Machine-learning estimates, not calculations

At the ML-HSE06 level, a complex of C substituting for O and an I_O substitution in monoclinic HfO2 in P21/c shows a binding energy (Fermi level at the host's own trapped hole's level) of -3.26 eV.